Estimated by a model fitted to DFT

ML-predicted r2SCAN+rVV10 run on Pd13Te3 (100) [Fd-3m] grown on ScAs (100) [Fm-3m] finished: W_sep = 2.21 J m⁻²
ML-predicted r2SCAN+rVV10 run on Zr2Si (001) [I4/mcm] grown on NbRu (101) [P4/mmm] finished: W_sep = 4.1 J m⁻²